Surrogate-model predictions

Formula & System & Functional & Neutral complex dissociation energy [eV] \\
\hline
rhombohedral LaAlO3 & Nb replacing an Al atom next to Sn substituting for La & surrogate HSE06 & 1.41 \\